Machine-learning estimates for possibly hypothetical materials (not simulated directly):

ML-DFT-r2SCAN gives Mg2Mn4SbSe in R-3m an electronic density of states at the Fermi level N(EF) of 0.439 per eV per atom.

ML-r2SCAN+rVV10 gives MnZr2 in P63/mmc a density ρ of 6.60 g cm⁻³.

ML-DFT-HSE06 predicts that Mg2N3P in Cc has a predicted direct band gap of 5.14 eV.

ML-DFT-r2SCAN predicts that CaO12S3Sn in R3c has a largest piezoelectric energy harvesting (PEH) figure of merit of 0.95 GPa.